Estimated by a model fitted to DFT

We ran ML-predicted HSE06 on a nearest-neighbor pair of interstitial hydrogen and interstitial iron in diamond cubic Si [Fd-3m] and found that its binding energy associated with Fe_i(+1) + H_i(-1) → Fe_i–H_i(0) is 1.53 eV.
We ran ML-predicted HSE06 on the first-neighbour pair formed by an interstitial Co atom and the C-on-N substitution in wurtzite GaN and found that its neutral complex dissociation energy is 3.29 eV.
When the Sn_Si-Y_C pair in 3C-SiC is calculated with estimated HSE06, the binding energy, neutral complex from neutral partners is 0.35 eV.
We ran ML-predicted HSE06 on the Y-on-Zr substitution directly beside Nb at a site normally held by Si in zircon, ZrSiO4 and found that its reaction energy gain for Nb_Si(-1) + Y_Zr(-1) → Nb_Si–Y_Zr(-2) is -0.09 eV.
We ran surrogate HSE06 on the Be-on-Hf substitution next to one Ti atom in place of a host Hf atom in monoclinic HfO2 [P21/c] and found that its energy released by the reaction Be_Hf(+1) + Ti_Hf(+1) → Be_Hf–Ti_Hf(+2) is 0.39 eV.
We ran estimated HSE06 on the Be_Ga substitutional defect adjacent to P occupying one As site in zinc-blende GaAs [F-43m] and found that its defect-pair binding energy for Be_Ga(-1) + P_As(0) → Be_Ga–P_As(-1) is -0.01 eV.
We ran estimated HSE06 on a complex of the Be_Al substitutional defect and the Cr_i defect at nearest-neighbour separation in α-Al2O3 and found that its binding energy with pair and constituents neutral is 5.29 eV.
When a complex of As in place of one Si atom and B at a Si site in zircon-type HfSiO4 is calculated with estimated HSE06, the binding energy (positive if they attract) (between neutral defects) is 4.58 eV.
We ran ML-predicted HSE06 on a complex of sulfur replacing a nitrogen atom and yttrium on the boron site in h-BN [P63/mmc] and found that its complex binding energy for total charge +1 is 0.59 eV.
When Cd on Ga's site next to interstitial C in cubic GaP is calculated with estimated HSE06, the reaction energy gain for Cd_Ga(-1) + C_i(0) → Cd_Ga–C_i(-1) is 0.35 eV.
When the In_Ti-N_O complex in rutile TiO2 is calculated with ML-HSE06, the binding energy (attraction positive) for In_Ti(-1) + N_O(+4) → In_Ti–N_O(+3) is 0.34 eV.
When La on Ga's site next to a vacancy of Ga in InGaZnO4 [P2/m] (an ordered alloy) is calculated with ML-estimated HSE06, the stabilization energy of the pair in La_Ga(0) + v_Ga(0) → La_Ga–v_Ga(0) is 1.13 eV.
When the Ge_Hf-Sr_Hf complex in HfZrO4 [Pc] (an ordered alloy) is calculated with surrogate HSE06, the stabilization energy of the pair in Ge_Hf(0) + Sr_Hf(0) → Ge_Hf–Sr_Hf(0) is 1.09 eV.
We ran ML-predicted HSE06 on a nearest-neighbor pair of a Li_i interstitial and Sr replacing a Ge atom in Ge-I and found that its energy released by the reaction Sr_Ge(-1) + Li_i(+1) → Sr_Ge–Li_i(0) is 0.64 eV.
We ran estimated HSE06 on K substituting for Sn as a nearest neighbour of substitutional Al on the Sn site in litharge-type SnO and found that its binding energy (attraction positive) for Al_Sn(-1) + K_Sn(-1) → Al_Sn–K_Sn(-2) is -0.01 eV.
We ran ML-predicted HSE06 on Sr at a site normally held by Zn paired with substitutional S on the O site at nearest-neighbour distance in wurtzite ZnO and found that its neutral-state association energy is -0.29 eV.
When interstitial Cr immediately neighbouring Al at a site normally held by In in c-In2O3 is calculated with surrogate HSE06, the E_B (neutral) is 0.4 eV.
When Al on Mg's site next to Ge on Mg's site in rock-salt MgO is calculated with ML-estimated HSE06, the Fermi-level-dependent binding energy at the valence band's top is -0.66 eV.
When F on C's site next to S on C's site in diamond is calculated with estimated HSE06, the fixed-charge binding energy (q = +2) is 3 eV.
When a nearest-neighbor pair of a V_Si vacancy and Ba substituting for Si in β-Si3N4 [P63/m] is calculated with ML-predicted HSE06, the neutral complex dissociation energy is 4.19 eV.
We ran estimated HSE06 on a complex of P at a Zn site and interstitial Be in zinc-blende ZnS and found that its binding energy of the +1 complex is 2.27 eV.
When Hf replacing a Mo atom next to Sc substituting for Mo in bulk 2H-MoS2 is calculated with ML-HSE06, the fixed-charge binding energy (q = -1) is 0.22 eV.
When Si on Zr's site next to interstitial Zr in monoclinic ZrO2 is calculated with ML-HSE06, the energy gain upon Si_Zr(-2) + Zr_i(0) → Si_Zr–Zr_i(-2) is 2.07 eV.
When La on O's site next to Zr on Al's site in rhombohedral LaAlO3 [R-3c] is calculated with estimated HSE06, the stabilization energy of the pair in La_O(+1) + Zr_Al(+1) → La_O–Zr_Al(+2) is 0.36 eV.
When the first-neighbour pair formed by one As atom in place of a host O atom and the Be_i defect in hexagonal La2O3 is calculated with estimated HSE06, the pair binding energy (As_O(+3) + Be_i(+2) → As_O–Be_i(+5)) is -0.49 eV.
We ran ML-estimated HSE06 on Sr on Ga's site next to Ta on Ga's site in zinc-blende GaSb and found that its binding energy (attraction positive) for Sr_Ga(-1) + Ta_Ga(0) + h⁺ → Sr_Ga–Ta_Ga(0) is 0.07 eV.
When a complex of C at a N site and substitutional Cl on the N sublattice in w-AlN is calculated with estimated HSE06, the neutral-state association energy is 3.82 eV.
We ran surrogate HSE06 on a complex of Sn on the Zn site and a V_Te vacancy in zinc-blende ZnTe and found that its binding energy (positive if they attract) (Fermi level at the conduction band's bottom) is 0.9 eV.
When the Al_Si-Sr_Si pair in α-quartz SiO2 is calculated with surrogate HSE06, the binding energy with pair and constituents neutral is 1.96 eV.